Crystal  Symmetry  Theory  Average electron effective mass [m_0]
Cs3CdTe3  P-1  ML-r²SCAN+rVV10  1.20
Ba4Ge11S26  P2_1/c, #14  ML-r²SCAN  1.22
Mo7Mg3O24  R3, #146  ML-r²SCAN+U  15.6
iodine chloride  Cmcm, #63  ML-r²SCAN+rVV10  1.15
Pb2Ca6NCl  Fm-3m, #225  ML-r²SCAN+rVV10  0.124
CsRbLi4B2Se6  Pnma  ML-r²SCAN  1.58
Ca2BN2Cl  R-3m, #166  ML-r²SCAN  0.50
NbLi5N4  Immm, #71  ML-r²SCAN  0.97
Pb4MnAl6S14  P21/c  ML-r²SCAN  1.62
LiRb2AsF6  I4/m, #87  ML-r²SCAN+rVV10  2.11
FrHf2P3O12  R-3c, #167  ML-r²SCAN  3.2
CaSO4·2H2O  C2/c, #15  ML-r²SCAN+rVV10  0.53
TeOI  C2/m, #12  ML-r²SCAN+rVV10  0.36
kesterite-type copper zinc tin sulfide  -  ML-r²SCAN+rVV10  0.140
GaAg2RbCl8  P-1, #2  ML-r²SCAN+U  7.7
CrSO4F  P-1, #2  ML-r²SCAN+U  2.9
TcCaF6  P312, #149  ML-r²SCAN  24.0
LaKSeS  P-1, #2  ML-r²SCAN+rVV10  0.78
C13H14N2O  P-1, #2  ML-r²SCAN+rVV10  5.6
NpPO4F2  Pmmn, #59  ML-r²SCAN+rVV10  11.5
Tl2AsAu3S7  P2_1/c, #14  ML-HSE06+SOC  0.72
Zn3CrP4O16  Fm-3, #202  ML-r²SCAN+U  6.8
Fe3Mg12Li2AsCO23  P2_1/c, #14  ML-r²SCAN+U  23.1
CaY2H8  Immm  ML-r²SCAN  0.73